Estimated by a model fitted to DFT

- rhombohedral LaCuO3(01-12) with a tetragonal CuAu(101) overlayer: surrogate r²SCAN+rVV10 work of separation per unit area 2.34 J/m2
- Fm-3m NiSi2(110) on P63/mmc Ti3SiC2(0001): surrogate r²SCAN+rVV10 work of separation per unit area 4.32 J/m2
- Pcca BiGaO3(100) on I-42d SiO2(110): surrogate r²SCAN+rVV10 work of separation per unit area 2.23 J/m2
- rhombohedral CaMgC2O6(10-11) with a B2 TbMg(111) overlayer: surrogate r²SCAN+rVV10 (remark: this method failed a lab check: work of separation) work of separation per unit area 0.98 J/m2
- tetragonal Na2HgO2(001) with a cubic SiGe(110) overlayer: surrogate r²SCAN+rVV10 work of separation per unit area 0.33 J/m2
- tetragonal TiAl3(001) with a hexagonal ScB2(0001) overlayer: surrogate r²SCAN+rVV10 work of separation per unit area 5.71 J/m2
- orthorhombic Ag3Sn(100) with a C15 PrMg2(111) overlayer: surrogate r²SCAN+rVV10 work of separation per unit area 1.98 J/m2
- cubic Mg3NF3(100) with a cubic ScSb(100) overlayer: surrogate r²SCAN+rVV10 (remark: this method failed a lab check: work of separation) work of separation per unit area 1.46 J/m2
- tetragonal MoO2(101) with a tetragonal CuAl2(110) overlayer: surrogate r²SCAN+rVV10 work of separation per unit area 2.6 J/m2
- tetragonal V8N(110) with a cubic Sc3InN(110) overlayer: surrogate r²SCAN+rVV10 work of separation per unit area 3.43 J/m2
- Pm-3m SrTl(111) on P63/mmc AuSn(0001): surrogate r²SCAN+rVV10 work of separation per unit area 2.24 J/m2
- Pm-3m LaSn3(100) on Pm-3m Ca3PN(100): surrogate r²SCAN+rVV10 (remark: this method failed a lab check: work of separation) work of separation per unit area 1.43 J/m2
- Pnma PdSi(101) on I4/mmm Pt2Si(101): surrogate r²SCAN+rVV10 work of separation per unit area 2.5 J/m2
- tetragonal AgInSe2(101) with a cubic BP(100) overlayer: surrogate r²SCAN+rVV10 work of separation per unit area 1.91 J/m2
- Heusler Co2MnSn(110) with a fcc Pt(111) overlayer: surrogate r²SCAN+rVV10 work of separation per unit area 4.24 J/m2
- hexagonal Ti(10-11) with a WC-type MoP(10-11) overlayer: surrogate r²SCAN+rVV10 work of separation per unit area 4.64 J/m2